formula & symmetry & case & functional & remark & result \\
\hline
Y3Al2Ga3N8 & P-1 & - & ML-r²SCAN & - & formation energy -1.22 eV per atom \\
In$_2$NbZr & P4/mmm & - & ML-r²SCAN & - & plasma frequency 4.70 eV \\
CuLa$_3$Mg$_3$Rh$_2$Sn$_2$ & C2/m & - & ML-r²SCAN & - & shear modulus 28.8 GPa \\
Cu$_2$Ga$_3$Mg(100) & P4mm & - & ML-r²SCAN & - & work function 4.16 eV \\
Y3TiGe3 & C2/m & - & ML-HSE & - & predicted band gap 0.00 eV \\
Ba$_3$Te$_4$ & P2$_1$/c & - & ML-r²SCAN & - & shear modulus 14.4 GPa \\
monolayer α-In2Se3 (octahedral In down) on RuO2(110) & - & - & ML-r2SCAN+rVV10 & - & unrelaxed work of separation 0.48 J/m² \\
As$_2$Be(011) & C2/c & from the bulk band edges & ML-r²SCAN & - & ionization potential 4.82 eV \\
As$_2$Bi$_4$S$_3$ & P-3m1 & interstitial H (H$_{\mathrm{i}}$) & an ML model of the study of a defect (r2SCAN+rVV10, against HSE06's band edges) & further charges may be stable & defect's formation energy in mid-gap, under the growth that favours it 0.52 eV \\
BaLa2O4 & Pnma & - & ML-r2SCAN and HSE06 & - & electronic permittivity 3.96 \\
hafnium(III) nitride(110) & I4/mmm & - & ML-r²SCAN & - & work function 2.04 eV \\
Nb$_2$O$_7$Sm$_2$ & R3m & - & ML-r²SCAN & - & formation energy -3.27 eV per atom \\
diyttrium trisulfide(110) & I4$_1$/amd & from the bulk band edges & ML-r²SCAN & - & ionization potential 5.85 eV \\
iridium (111)/tantalum monoboride (101) interface & - & - & ML-r2SCAN+rVV10 & this method failed a lab check & work of separation 5.01 J/m² \\
H$_{14}$PtC$_6$N$_2$Cl$_2$O$_2$ & P-1 & - & ML-r2SCAN+rVV10 & - & formation energy -0.36 eV per atom \\
CaAl2Ge2O8 & P-3 & neutral Ge vacancy, Ge-rich & ML-r²SCAN & - & formation energy 10.62 eV \\